Properties predicted by machine learning for materials that may not exist

[ML-DD-RSH-CAM with spin-orbit coupling] Sr4NaSiS4 (No. 68): estimated band gap = 1.9 eV
[ML-GW (G0W0@r2SCAN)] HfTeS (No. 198): estimated band gap = 1.6 eV
[ML-HSE06 hybrid DFT] RuGaLaBaO6 (No. 146): estimated band gap = 1.5 eV
[ML-HSE06 hybrid DFT] Cu2LiCsI4 (No. 23): estimated band gap = 3.8 eV
[ML-HSE06 hybrid DFT] RhTl2F9 (No. 150): estimated band gap = 2.0 eV
[ML-HSE06 hybrid DFT] RhYO3 (No. 148): estimated band gap = 3.4 eV
[ML-HSE06 hybrid DFT] SnMgCs2Se4 (No. 121): estimated band gap = 3.0 eV
[ML-HSE06 hybrid DFT] CuMn9SrSi (No. 160): estimated band gap = 0.0 eV
[ML-HSE06 hybrid DFT] Y2ZnFeO6 (P1): estimated band gap = 1.8 eV
[ML-HSE06 hybrid DFT] AlMgP2N5 (No. 8): estimated band gap = 4.2 eV
[ML-HSE06 hybrid DFT] SnGaCl3 (No. 148): estimated band gap = 3.7 eV
[ML-HSE06 hybrid DFT] CrDyC2 (No. 2) (remark: 4f levels left out): estimated band gap = 0.0 eV
[ML-HSE06 hybrid DFT] W2Be3NdN7 (No. 8) (remark: 4f levels left out): estimated band gap = 3.0 eV
[ML-HSE06 hybrid DFT] Sm2Th2USe5S5 (R-3m) (remark: 4f levels left out): estimated band gap = 1.8 eV
[ML-HSE06 hybrid DFT] PbMn3Sn4O12 (Im-3): estimated band gap = 1.4 eV
[ML-HSE06 hybrid DFT] CuTiBa2Ge2F18 (No. 15): estimated band gap = 5.0 eV
[ML-HSE06 hybrid DFT] Fe3Cu8AsRh8O24 (No. 36): estimated band gap = 1.2 eV
[ML-HSE06 hybrid DFT] C20H12Ga6O4 (No. 2): estimated band gap = 2.9 eV
[ML-HSE06 hybrid DFT] Mg2As3F (No. 15): estimated band gap = 1.3 eV
[ML-HSE06 hybrid DFT] Ca2PdO4 (Pbam): estimated band gap = 2.4 eV
[ML-HSE06 hybrid DFT] C14H18N4Ba4S2 (No. 2): estimated band gap = 3.9 eV
[ML-HSE06 hybrid DFT] Sr6BP5O20 (No. 120): estimated band gap = 6.8 eV
[ML-DD-r2SCANH with spin-orbit coupling] La2Bi6Te3Se9 (P21/m): estimated band gap = 0.8 eV
[ML-HSE06 hybrid DFT] YScAu2SiBa (P3m1): estimated band gap = 0.0 eV